Predictions of a model fitted to DFT for known or invented materials:

an ML model of an optimally tuned hybrid with spin-orbit coupling predicts that rhombohedral Ba3Rh4O9 [R32] has an estimated electronic band gap of 2.59 eV.
ML-HSEsol gives tetragonal Mg8Cd7PbGa16As32 [I-4] an estimated electronic band gap of 0.45 eV.
ML-hybrid DFT (HSE06) predicts that cubic Cd3S2Cl2 [I213] has an estimated electronic band gap of 3.21 eV.
ML-hybrid DFT (HSE06) predicts that tetragonal K2CaMgSb2 [P-4m2] has an estimated electronic band gap of 1.96 eV.
ML-hybrid DFT (HSE06) gives rhombohedral Cs3K3HgF8 [R-3m] an estimated electronic band gap of 5.10 eV.
ML-G0W0 with spin-orbit coupling predicts that triclinic Te2O3F2 [P-1] has an estimated electronic band gap of 5.35 eV.
ML-HSE06 with spin-orbit coupling predicts that monoclinic Ba10Sr5Pa12O45 [Pm] has an estimated electronic band gap of 4.63 eV.
ML-hybrid DFT (HSE06) gives rhombohedral LaScI6 [R3] an estimated electronic band gap of 3.30 eV.
ML-hybrid DFT (HSE06) predicts that orthorhombic YNiO3 has an estimated electronic band gap of 0.00 eV.
ML-hybrid DFT (HSE06) gives orthorhombic Y2InN [Immm] an estimated electronic band gap of 0.00 eV.
ML-hybrid DFT (HSE06) predicts that tetragonal HfAs12S20 [I-4] has an estimated electronic band gap of 2.20 eV.
ML-hybrid DFT (HSE06) gives trigonal NaGaSbF [P3m1] an estimated electronic band gap of 1.44 eV.